Approximate values from a learned model for known or invented materials (not calculations):

Compound, Symmetry, Case, Theory, Remark, Result
amorphous Ge22Si6Se72 (at.%), -, -, ML-hybrid DFT (HSE06), a learned potential made the glass, predicted gap without tail states 2.43 eV
Ag2CdGeSeS3, Cm, "S antisite on the Se site, growth conditions most conducive to defect formation", ML-r²SCAN+rVV10 with HSE06 band edges, further charges may be stable, formation energy with Fermi level in mid gap -0.07 eV
amorphous Si61Sn24W15 oxide, -, -, ML-DFT (r2SCAN), a learned potential made the glass, static dielectric constant 6.14
monolayer PdSe2 supported on NiSi2(110), -, -, ML-r²SCAN+rVV10 with HSE06 band edges, this method failed a lab check, electron barrier 0.96 eV
HoInO3, P-4, -, ML-DFT (r2SCAN), -, shear modulus 57 GPa
SrZn2P2(10-11) with a NaBr(100) overlayer, -, -, ML-r²SCAN+rVV10, this method failed a lab check, work of separation 0.42 J/m²
AlGaAs (6.25% Al)/ZnMgSe (87.5% Zn) heterojunction on GaAs(001), -, -, ML-HSE06+SOC, this method failed a lab check, hole barrier from the first layer into the second 0.99 eV
TiTaCrCo3Ge2Bi, Cm, -, ML-DFT (r2SCAN), -, shear modulus 80 GPa